Rough figures, taken from calculations and perturbed at random

approximate HSE run on monoclinic hafnium dioxide in P2_1/c, Zr substitutional on Hf next to a F substitutional on O finished: E(+1/0) - E_VBM = 5.39 eV
approximate HSE run on 4H-silicon carbide, Sc substitutional on Si next to a P substitutional on C finished: complex binding energy (positive means attraction) for neutral pair from neutral constituents = 3.45 eV
approximate HSE run on α-quartz silicon dioxide, Si-site vacancy next to a S substitutional on O (remark: S_O–v_Si(-4) may not be converged) finished: E(−2/−4) - E_VBM = 7.4 eV
approximate HSE run on silicon, Si self-interstitial next to a substitutional Sb dopant finished: complex binding energy (positive means attraction) for Sb_Si⁺¹ + Si_i⁺² ⇌ (Sb_Si-Si_i)⁺³ = -0.18 eV
approximate HSE run on gallium(III) nitride, Zn substitutional on Ga next to a Si substitutional on Ga finished: complex binding energy (positive means attraction) for Fermi energy at the valence band edge = 0.24 eV
approximate r²SCAN run on indium(III) phosphide, Fe_i diffusion, charge state +2, unpaired electrons: 4 finished: migration barrier for 3D percolation = 1 eV
approximate HSE run on HfZrO4 in Pc, F on O's site next to Sr on Hf's site, an ordered alloy finished: complex binding energy (positive means attraction) for Fermi energy at mid-gap = 0.46 eV
approximate r²SCAN run on tetragonal zirconium oxide, Na_i diffusion, charge state +1 (remark: With this defect the whole of the smaller supercell can distort from the tetragonal structure, and fall in r2SCAN by 0.2 eV; The lowest form's or the saddle's largest moves, in the smaller cell and then in HSE06, add up to over 0.8 Å, so HSE06's value is less sure) finished: migration barrier for 3D percolation = 3 eV
approximate HSE run on θ-aluminium oxide in C2/m, H in an interstitial position next to an Al-site vacancy finished: complex binding energy (positive means attraction) for V_Al⁰ + H_i⁺¹ ⇌ (V_Al-H_i)⁺¹ = 1.17 eV
approximate HSE run on monoclinic gallia, F substitutional on O next to a Cl substitutional on O (remark: the host may rearrange around Cl_O–F_O(0); at or just beyond a band edge in HSE06) finished: E(+2/0) - E_VBM = 4.41 eV